Estimates from a network trained on simulations for known or invented materials

Compound & Space group & Case & Method & Remark & Formation energy with Fermi level in mid gap [eV] \\
\hline
cubic In2ZnO4 & Fd-3m & In interstitial, growth conditions giving the lowest defect formation energy & ML-r2SCAN with HSE06 band edges & further charges may be stable & -1.67 \\
cubic BeCd3Te4 & P-43m & Be-on-Cd antisite defect, growth conditions giving the lowest defect formation energy & ML-r2SCAN+rVV10 with HSE06 band edges & further charges may be stable & 0.16 \\